Approximate values from a learned model for possibly hypothetical materials:

Formula; Symmetry; System; Functional; Remark; E_vac − E_VBM [eV]
Rb2CoF4(101) surface; I4/mmm; -; ML-DFT-r2SCAN; -; 3.47
ZrPb2O6(100) surface; C2/c; -; ML-DFT-r2SCAN; -; 7.18
Ca2MgSn3Se6(01-12) surface; P-3m1; -; ML-r²SCAN+rVV10; -; 4.12
CuGd2O4; P4/ncc; (101) surface; ML-DFT-r2SCAN; -; 5.00
BaDy2O4; Pnma; (001) surface; ML-DFT-r2SCAN; 4f levels left out; 4.83
CsRbYLuO4(100) surface; Pmma; -; ML-r²SCAN+rVV10; -; 2.01
PtSe2(10-17) surface; R-3m; -; ML-r²SCAN+rVV10; -; 5.42
ordered Cs0.5Na0.5SrReO5(001) surface; P4/nmm; -; ML-DFT-r2SCAN; -; 4.53
CaYAgSeS2(100) surface; Pnma; -; ML-DFT-r2SCAN; -; 5.39
Ag2CdGeSe2S2; C2; (100) surface; ML-r²SCAN+rVV10; -; 5.34
ZnIn2GeN4; I-42m; (102) surface; ML-r²SCAN+rVV10; -; 5.40
Rb2KGaF6; Fm-3m; (111) surface; ML-DFT-r2SCAN; -; 5.99
CaBiO3; P21/c; (011) surface; ML-r²SCAN+rVV10; -; 4.37
SrCl2(111) surface; Fm-3m; -; ML-DFT-r2SCAN; -; 7.64
CsGaSiO4(31-40) surface; P63; -; ML-DFT-r2SCAN; -; 5.13
Rb2Gd2O4·H2O(100) surface; C2/c; -; ML-DFT-r2SCAN; -; 3.28
Ca5Ge2P6(010) surface; Pbam; -; ML-DFT-PBEsol; -; 2.43
Al5Sb3Se3(010) surface; I212121; -; ML-r²SCAN+rVV10; -; 5.49
AcGeO2N(001) surface; Pnma; -; ML-DFT-r2SCAN; -; 4.77
B5Te3(10-1) surface; P21; -; ML-DFT-r2SCAN; -; 4.93
Li2BeSe2; P42/nmc; (201) surface; ML-r²SCAN+rVV10; -; 5.22
Y2InAgTe4S; Cc; (010) surface; ML-r²SCAN+rVV10; -; 5.50
Cs3IO5(111) surface; Cmcm; -; ML-DFT-r2SCAN; -; 3.62
ordered ZnSn0.5Si0.5N2(010) surface; Pc; -; ML-DFT-r2SCAN; -; 5.35
ordered Cs0.25K0.5Li0.25Ge0.5Si0.5(001) surface; P212121; -; ML-DFT-r2SCAN; -; 2.37
KInMoWO8(110) surface; P21/c; -; ML-DFT-r2SCAN; -; 6.93
ScGaF6; R-3; (10-11) surface; ML-r²SCAN+rVV10; -; 9.92
Ba3In2Te6(10-11) surface; R-3c; -; ML-DFT-r2SCAN; -; 4.91
Cu3Ni16O19(0001) surface; R3; -; ML-r²SCAN+U; -; 5.02
Ca2ThTiO6(111) surface; P21/c; -; ML-DFT-r2SCAN; -; 5.95
AgAl2OCl5(211) surface; Pbca; -; ML-DFT-r2SCAN; -; 7.07
BaMn2TiSi2O10(001) surface; P21/m; -; ML-r²SCAN+U+rVV10; -; 6.10